Machine-learning estimates, not calculations

compound  system  functional  reaction energy gain for As_Hf(+1) + v_Hf(-4) → As_Hf–v_Hf(-3) [eV]
polar orthorhombic HfO2  hafnium vacancy beside an As_Hf substitution  surrogate HSE06  1.53